SrScGe3 (Cmcm) was studied in ML-r²SCAN, where its plasma frequency equals 3.28 eV.
Within ML-r2SCAN+rVV10 with HSE06 band edges, Zr(0001)/LaAlO₃(101̄4) is found to have an electron barrier of 0.94 eV.
Within ML-r²SCAN, monoclinic BiGeNb₃O₁₃Pb₃ (Cc) is found to have a predicted band gap of 2.28 eV.
rhombohedral P₂Se₆Zr (R3) was studied in ML-r2SCANh, where its predicted band gap equals 2.41 eV.
Within an ML model of a dielectric-dependent hybrid with spin–orbit coupling, CaSnO3/La0.5Y0.5ScO3 on BaTiO3(001) (remark: this method failed a lab check) is found to have an electron barrier from the first layer into the second of 2.34 eV.
Within ML-r2SCAN+rVV10, Ba₂SnO₄(001) (I4/mmm) on CaMg₂N₂(0001) (P3̄m1) (remark: this method failed a lab check) is found to have a work of separation of 0.76 J/m².
Within ML-r2SCAN with HSE06's shift, amorphous Se₆₄Ga₂₂Ge₁₄ (remark: a learned potential made the glass; this method failed a lab check) is found to have a predicted Tauc gap of 1.61 eV.
Ni₂In on top of AlSb(001) was studied in ML-r2SCAN with HSE06 band edges (remark: this method failed a lab check), where its electron barrier equals 0.94 eV.